ML-r²SCAN predicts that the Vac_As× defect in modderite (CoAs) (under arsenic-rich conditions) has a total moment difference (final − initial) of -0.5 μ_B.

ML-r²SCAN gives K5Tb4Si4O16F (I-4) an elastic constant C13 of 70 GPa.

ML-r²SCAN predicts that a neutral Nb vacancy in NbAuSi (F-43m) (Nb-rich) has a formation energy of the unrelaxed defect of 2.3 eV.

ML-r²SCAN + SOC predicts that CdNa2O2 (P-3m1) has a r2SCAN band gap with spin-orbit coupling of 1.6 eV.

ML-r²SCAN predicts that AlAu6Sr2 (P-3m1) has a density of states at the Fermi level of 0.31 per eV per atom.

ML-r²SCAN + SOC predicts that VBa4O6 (R-3c) has a conduction-band spin splitting of 0 meV.

ML-r²SCAN and HSE06 gives La3CuO6 (Cmc21) a maximum longitudinal piezoelectric voltage coefficient of 11 mV m/N.

ML-r²SCAN gives Fe5Rh2 (R3) a Poisson ratio of 0.32.

ML-PBEsol+U gives Gd2LuBi3O9 (R3m) a refractive index n of 2.3.

ML-DD-r²SCANH predicts that ScAg3H3SeF7 (Pmmn) has a bandgap difference (lowest direct − fundamental, DD-r2SCANH) of 0.02 eV.

ML-r²SCAN predicts that Mg6ScGa2 (P6/mmm) has an interband ε2 at 2 eV of 25.

ML-r²SCAN + SOC predicts that Zn3Ti2LaCa9KO18 (P21/m) has a conduction-band spin splitting of 0 meV.

ML-r²SCAN predicts that Y3La2Si4 (P21/c) has a Young's modulus of 109 GPa.

ML-r²SCAN+rVV10 gives the P42/mnm TaO2(110)/Pm-3m CsBr(110) interface an interfacial dipole shift of 1.9 eV.

ML-r²SCAN+rVV10 and r²SCAN predicts that Sc2CdS4 (I-4) has a maximum energy harvesting figure of merit of 0.8 GPa.

ML-r²SCAN predicts that SiNi4Ir (F-43m) has an interband ε2 at 0.5 eV of 103.